| compound | functional | remark | E_c − E_F at the interface [eV] |
|---|---|---|---|
| ErZn12 contact to diamond(100) | ML-r²SCAN with HSE06 band edges | this method failed a lab check; 4f levels left out | 4.58 |
| CoGa3 on Ga2AsSb(001) | ML-r²SCAN with HSE06 band edges | this method failed a lab check | 0.15 |
| ZrH contact to diamond(111) | ML-r²SCAN with HSE06 band edges | this method failed a lab check | 4.24 |
| Rh2Si contact to GaN(0001) | ML-r²SCAN with HSE06 band edges | this method failed a lab check | 1.22 |
| Fe2As contact to diamond(100) | ML-r²SCAN with HSE06 band edges | this method failed a lab check | 4.10 |
| CrB contact to Si(110), with interfacial N | ML-r²SCAN with HSE06 band edges | this method failed a lab check | 0.51 |
| HfRu on AlGaAs2(001) | ML-r²SCAN with HSE06 band edges | this method failed a lab check | 0.84 |
| IrSn contact to AlN(000-1) | ML-r²SCAN with HSE06 band edges | this method failed a lab check | 3.20 |
| CoAl on Si(001), with segregated B | ML-r²SCAN with HSE06 band edges | this method failed a lab check | 0.58 |
| NbPt2 contact to β-Ga2O3(001) | ML-r²SCAN with HSE06 band edges | this method failed a lab check | 0.37 |
| LaIr5 contact to ZnO(000-1) | ML-r²SCAN with HSE06 band edges | this method failed a lab check | 0.09 |
| MgIn on Ge(110) | ML-r²SCAN with HSE06 band edges | this method failed a lab check | 0.63 |